# Neural-network predictions for known or invented materials (not first-principles results)

ML-DFT (r2SCAN) predicts that Mo$_2$CoCu$_6$ (space group C2/m) has a largest spin moment within a sphere of 1.49 μB.
ML-DFT (r2SCAN) predicts that Ta$_3$Nb$_2$Ga$_2$B$_3$Os$_5$ (space group R3m) has a largest spin moment within a sphere of 0.32 μB.
ML-DFT (r2SCAN) predicts that ordered Al$_{0.5}$Ga$_{0.5}$Mn$_2$ (space group C2/m) has a largest spin moment within a sphere of 3.70 μB.
ML-r²SCAN+U gives YCr(PO$_4$)$_2$ (space group P$\bar{3}$m1) a largest spin moment within a sphere of 2.41 μB.